Surrogate-model predictions

When Fm-3m TaC(100) on Immm Na2PtO2(001) is calculated with ML-estimated r2SCAN+rVV10 (remark: this method failed a lab check: work of separation), the work of separation is 0.86 J/m².
We ran ML-estimated r2SCAN+rVV10 on BaMgF4(010) on ScAlO3(100) and found that its work of separation is 0.87 J/m².